Surrogate-model predictions for materials that may not exist (not simulated directly)

| Compound | Symmetry | Theory | Spectral width of the hyperbolic regime [eV] |
|---|---|---|---|
| Sr2MgAl7 | P-4m2 | ML-DFT-r2SCAN | 0.152 |
| Rh5Ge3 | #55 | ML-DFT-r2SCAN | 0.000 |